The following values are all machine-learning estimates of the named functional's results, rather than calculations or measurements. Some random noise has been added.

Applied to a layer of Nb(110) on a substrate of NbB(111) (CrB structure) with 0.94 ML of Cr sandwiched between them (remark: this method has passed no lab check, and failed one on pairs that react), surrogate r2SCAN+rVV10 gives the relaxed separation energy per unit area as 4.5 J/m².
Checked the surrogate r2SCAN separation energy per unit area (after relaxation, impurity kept on the side that minimizes the energy) for an overlayer of W(110) on NaF(001) (rock salt structure) with B at 0.17 monolayer coverage at the buried interface (remark: not checked against measurements) and got 0.46 J/m2.
Entry for the Sn(100)/scheelite-type HfGeO4(001) boundary decorated with F at 2.1 atoms per nm² (remark: not checked against measurements): surrogate r2SCAN relaxed interfacial work of separation = about 0.28 J/m2.
We consider Ni(111) in contact with RuO2(110) (rutile structure) across an interface containing C at 10.2 atoms per nm² (remark: this method has passed no lab check, and failed one on pairs that react), for which the surrogate r2SCAN+rVV10 relaxed work of separation (impurity left on the energetically preferred surface) is 2.3 J/m².
